{"formula": "Rb2TcBr4F2", "sg": "C2/m", "xc": "ML-HSE06", "estimated band gap [eV]": 2.9}
{"formula": "AuTi on amorphous HfSiO4 with 4.5 O/nm² between them", "xc": "ML-r²SCAN", "remark": "a learned potential made the glass", "unrelaxed work of separation [J/m²]": 2.1}
{"formula": "KDyTeSe2", "sg": "P21/m", "xc": "ML-r²SCAN", "mean lattice thermal conductivity with one isotope of each element at 300 K by the Boltzmann equation in r2SCAN [W/(m K)]": 1.0}
{"formula": "amorphous SiO2 covered by RuNb", "xc": "ML-r²SCAN", "remark": "a learned potential made the glass", "unrelaxed work of separation [J/m²]": 1.7}
{"formula": "Sr2VN3", "sg": "C2/c", "case": "hydrogen interstitial, in the growth that favours it most", "xc": "ML-r2SCAN with HSE06 band edges", "remark": "further charges may be stable", "formation energy with Fermi level in mid gap [eV]": 0.5}
{"formula": "hexagonal MoS2(0001)/ZnAl2O4(111)", "xc": "ML-r2SCAN+rVV10 with HSE06 band edges", "valence offset (film less substrate) [eV]": 0.1}
{"formula": "Pd5Ag3Au4", "sg": "P-4m2", "xc": "ML-r²SCAN", "estimated band gap [eV]": 0.0}
{"formula": "Fm-3m Co2FeAl(110) on Fd-3m Ge(100)", "xc": "ML-r2SCAN+rVV10 with HSE06 band edges", "remark": "this method failed a lab check", "electron barrier [eV]": 0.6}
{"formula": "ZrB12 contact on Si(100), with interfacial Au", "xc": "ML-r2SCAN with HSE06 band edges", "remark": "this method failed a lab check", "electron barrier [eV]": 0.4}
{"formula": "I4/mmm K2MgH4(001) on Pm-3m SrTiO3(110), fit 2", "xc": "ML-r2SCAN+rVV10 with HSE06 band edges", "valence offset (film less substrate) [eV]": 2.2}
{"formula": "Sn(110)/MgS(100) junction", "xc": "ML-r2SCAN+rVV10", "remark": "this method failed a lab check", "work of separation [J/m²]": 0.4}
{"formula": "CsGaTe2", "sg": "I-42d", "xc": "ML-r2SCANh", "electronic permittivity": 5.5}